{"compound": "magnesium carbonate (MgCO3)", "space_group": "R-3c", "system": "Tm-on-Mg substitution (Tm_Mg)", "method": "ML-HSE06", "remark": "further charges may be stable; 4f levels left out", "(0/+) level relative to the valence band maximum [eV]": 5.98}
{"compound": "Rb3CoO2", "space_group": "Pnma", "system": "Ba on Rb's site", "method": "ML-HSE06", "remark": "further charges may be stable", "(0/+) level relative to the valence band maximum [eV]": 2.22}
{"compound": "Ru11HIO47", "space_group": "P1", "system": "O vacancy", "method": "ML-DD-RSH-CAM", "remark": "further charges may be stable", "(0/+) level relative to the valence band maximum [eV]": 2.15}
{"compound": "ordered Mg0.75Zn0.25O", "space_group": "P4/mmm", "system": "Al-on-Zn substitution (Al_Zn)", "method": "ML-HSE06", "remark": "further charges may be stable", "(0/+) level relative to the valence band maximum [eV]": 4.55}
{"compound": "hafnium(IV) oxide (HfO2)", "space_group": "P21/c", "system": "W-on-Hf substitution (W_Hf)", "method": "ML-r²SCAN with HSE06 band edges", "remark": "further charges may be stable", "(0/+) level relative to the valence band maximum [eV]": 3.47}
{"compound": "ZrBa2O4", "space_group": "I4/mmm", "system": "Hf-on-Zr substitution (Hf_Zr)", "method": "ML-DD-RSH-CAM", "remark": "further charges may be stable", "(0/+) level relative to the valence band maximum [eV]": 1.28}
{"compound": "MoWTe2Se2", "space_group": "P-6m2", "system": "Ta-on-W substitution (Ta_W)", "method": "ML-r²SCAN+rVV10 with HSE06 band edges", "remark": "further charges may be stable", "(0/+) level relative to the valence band maximum [eV]": 0.01}
{"compound": "Rb4Th2P6Se18", "space_group": "P-1", "system": "vacant Th site (Va_Th)", "method": "ML-DD-RSH-CAM", "remark": "further charges may be stable", "(0/+) level relative to the valence band maximum [eV]": 0.54}
{"compound": "trigonal Ag₂ScInO₄", "space_group": "P-3m1", "system": "Ag-site Sm", "method": "ML-r²SCAN with HSE06 band edges", "remark": "further charges may be stable; 4f levels left out", "(0/+) level relative to the valence band maximum [eV]": 2.12}
{"compound": "Ag3NTeO3", "space_group": "R3c", "system": "Ag self-interstitial (Ag_i)", "method": "ML-HSE06", "remark": "further charges may be stable", "(0/+) level relative to the valence band maximum [eV]": 1.55}
{"compound": "AlZnON", "space_group": "Pmc21", "system": "Si-on-Al substitution (Si_Al)", "method": "ML-DD-RSH-CAM", "remark": "further charges may be stable", "(0/+) level relative to the valence band maximum [eV]": 4.40}
{"compound": "AgBe2AlS4", "space_group": "Pc", "system": "Gd on Ag's site", "method": "ML-r²SCAN+rVV10 with HSE06 band edges", "remark": "further charges may be stable; 4f levels left out", "(0/+) level relative to the valence band maximum [eV]": 3.00}
{"compound": "dibismuth trimolybdenum dodecaoxide (Bi2Mo3O12)", "space_group": "P21/c", "system": "H interstitial (H_i)", "method": "ML-r²SCAN with HSE06 band edges", "remark": "further charges may be stable", "(0/+) level relative to the valence band maximum [eV]": 2.87}
{"compound": "cadmium germanium diphosphide (CdGeP2)", "space_group": "I-42d", "system": "Se-on-P substitution (Se_P)", "method": "ML-r²SCAN with HSE06 band edges", "remark": "further charges may be stable", "(0/+) level relative to the valence band maximum [eV]": 1.46}
{"compound": "IrZrCa2Si2O10", "space_group": "P-1", "system": "vacant Si site (Va_Si)", "method": "ML-r²SCAN with HSE06 band edges", "remark": "further charges may be stable", "(0/+) level relative to the valence band maximum [eV]": 0.65}
{"compound": "Na2PSe3Cl", "space_group": "C2/c", "system": "vacant Cl site (Va_Cl)", "method": "ML-r²SCAN with HSE06 band edges", "remark": "further charges may be stable", "(0/+) level relative to the valence band maximum [eV]": 1.30}
{"compound": "GaY3O6", "space_group": "Cmc21", "system": "Y self-interstitial (Y_i)", "method": "ML-DD-RSH-CAM", "remark": "further charges may be stable", "(0/+) level relative to the valence band maximum [eV]": 6.04}
{"compound": "ZnMg2S3", "space_group": "Cc", "system": "Eu-on-Zn substitution (Eu_Zn)", "method": "ML-HSE06", "remark": "further charges may be stable", "(0/+) level relative to the valence band maximum [eV]": 1.07}
{"compound": "antifluorite disodium telluride", "system": "N-on-Te substitution (N_Te)", "method": "ML-HSE06", "remark": "further charges may be stable", "(0/+) level relative to the valence band maximum [eV]": 1.01}
{"compound": "SrTaF7", "space_group": "P21/m", "system": "Er on Sr's site", "method": "ML-r²SCAN with HSE06 band edges", "remark": "further charges may be stable; 4f levels left out", "(0/+) level relative to the valence band maximum [eV]": 6.42}
{"compound": "Al2Ag2SeS3", "space_group": "C2", "system": "Si-on-Al substitution (Si_Al)", "method": "ML-HSE06", "remark": "further charges may be stable", "(0/+) level relative to the valence band maximum [eV]": 2.70}
{"compound": "GaBa2AgS4", "space_group": "I-42m", "system": "La-on-Ba substitution (La_Ba)", "method": "ML-DD-RSH-CAM", "remark": "further charges may be stable", "(0/+) level relative to the valence band maximum [eV]": 3.10}
{"compound": "C15H17NO", "space_group": "P21", "system": "vacant H site (Va_H)", "method": "ML-HSE06", "remark": "further charges may be stable", "(0/+) level relative to the valence band maximum [eV]": 1.04}
{"compound": "Bi2CaXe2F20", "space_group": "P-1", "system": "F self-interstitial (F_i)", "method": "ML-HSE06", "remark": "further charges may be stable", "(0/+) level relative to the valence band maximum [eV]": 1.57}
{"compound": "neodymium oxide bromide (NdOBr)", "space_group": "P4/nmm", "system": "O-on-Br antisite defect (O_Br)", "method": "ML-r²SCAN with HSE06 band edges", "remark": "further charges may be stable; 4f levels left out", "(0/+) level relative to the valence band maximum [eV]": 1.55}
{"compound": "NbRuSb", "space_group": "F-43m", "system": "Se on Sb's site", "method": "ML-HSE06", "remark": "further charges may be stable", "(0/+) level relative to the valence band maximum [eV]": 0.99}
{"compound": "Na3AgO2", "space_group": "Ibam", "system": "Ba on Ag's site", "method": "ML-HSE06", "remark": "further charges may be stable", "(0/+) level relative to the valence band maximum [eV]": 2.09}
{"compound": "titanium(IV) oxide (TiO2)", "space_group": "P42/mnm", "system": "Ti self-interstitial (Ti_i)", "method": "ML-HSE06", "remark": "further charges may be stable", "(0/+) level relative to the valence band maximum [eV]": 3.29}
{"compound": "GaMn2O2N", "space_group": "Cmc21", "system": "S-on-N substitution (S_N)", "method": "ML-HSE06", "remark": "further charges may be stable", "(0/+) level relative to the valence band maximum [eV]": 2.20}
{"compound": "gamma-manganese tetraphosphide", "system": "O-on-P substitution (O_P)", "method": "ML-r²SCAN with HSE06 band edges", "remark": "further charges may be stable", "(0/+) level relative to the valence band maximum [eV]": 0.67}
{"compound": "PtTiGe", "space_group": "F-43m", "system": "Ga-on-Ge substitution (Ga_Ge)", "method": "ML-r²SCAN with HSE06 band edges", "remark": "further charges may be stable", "(0/+) level relative to the valence band maximum [eV]": 0.05}